Estimates for ideal, clean interfaces

P63/mmc CrSb(10-10) on P63/mmc Ru(10-10) | ML-predicted r2SCAN+rVV10 | work per unit area to separate the interface into two free surfaces: 3.66 J m⁻²
tetragonal TiH2(101) grown on cubic GaP(110) | ML-predicted r2SCAN+rVV10 (remark: this method failed a lab check: work of separation) | work per unit area to separate the interface into two free surfaces: 1.15 J m⁻²
orthorhombic PdGe(101) grown on trigonal TiS2(0001) | ML-predicted r2SCAN+rVV10 (remark: this method failed a lab check: work of separation) | work per unit area to separate the interface into two free surfaces: 1 J m⁻²
I4/mcm W2B(001) on Pm-3m ThRh3(100) | ML-predicted r2SCAN+rVV10 | work per unit area to separate the interface into two free surfaces: 6.63 J m⁻²